Estimates for ideal, clean interfaces

* Sc₂Si₂O₇(110) (thortveitite structure) with a RuAl(110) overlayer: ML-estimated r2SCAN+rVV10 (remark: this method failed a lab check: a work of adhesion's change between two substrates) work of separation 1.1 J m-2
* CaTi₂O₄(001) [Cmcm] on Ba₂ZnSb₂(011) [Ibam]: ML-estimated r2SCAN+rVV10 (remark: this method failed a lab check: work of separation) work of separation 0.94 J m-2
* P63/mmc Mg(10-10) on I-42d AgGaSe2(103): ML-estimated r2SCAN+rVV10 (remark: this method failed a lab check: work of separation) work of separation 1.22 J m-2
* SrPd₅(101̄0) [P6/mmm] on Pd₂Ge(101̄0) [P6̄2m]: ML-estimated r2SCAN+rVV10 work of separation 3.32 J m-2
* Fm-3m ZrN(100) on Pm-3m PbTiO3(110): ML-estimated r2SCAN+rVV10 (remark: this method failed a lab check: work of separation) work of separation 2.11 J m-2
* Y₂C(0001) [R3̄m] on Dy(101̄1) [P6₃/mmc]: ML-estimated r2SCAN+rVV10 work of separation 1.8 J m-2
* CuAl₂(101) [I4/mcm] on NiAl(110) [Pm3̄m]: ML-estimated r2SCAN+rVV10 work of separation 2.9 J m-2
* Pd₇Se₂(001) [P2₁/c] on Rh(100) [Fm3̄m]: ML-estimated r2SCAN+rVV10 work of separation 3.36 J m-2